None of the values below was calculated or measured; each is a machine-learned estimate of what the named method would yield. Some random noise has been added.

The predicted pairing energy (positive if bound) for neutral pair from neutral constituents for a vacancy on the tellurium sublattice neighboring a substitutional phosphorus impurity at the tellurium site (V_Te–P_Te) in cadmium telluride, using ML-estimated HSE06 hybrid DFT, is 1.4 eV.
If ML-estimated HSE06 hybrid DFT is used for the Be_Ge–Hf_i complex in diamond-cubic germanium, the resulting binding energy (positive if they attract) (between neutral defects) is 2.0 eV.
The predicted binding energy (positive if they attract) (between neutral defects) for vanadium on Si's site next to interstitial B in diamond cubic Si (Fd-3m), using ML-estimated HSE06 hybrid DFT, is 2.2 eV.
For the relaxed separation work for a layer of Zn(0001) on a substrate of W2C(101) with B at 5.9 atoms per nm² sandwiched between them (remark: this method has passed no lab check, and failed one on pairs that react), the ML-estimated r2SCAN+rVV10 value is about 1.4 J m⁻².
For the pairing energy (> 0 is attractive) for neutral defects for a pair made of antimony at the silicon position and sulfur at the silicon position in zincblende Si0.5Ge0.5 (alloy in an ordered configuration), the ML-estimated HSE06 hybrid DFT value is 0.5 eV.
In the case of a pair made of the Ta interstitial and substitutional Cu (Ta_i–Cu_Ge) in germanium (Ge), the Eb for neutral defects (positive means attraction) from ML-estimated HSE06 hybrid DFT is about 2.7 eV.
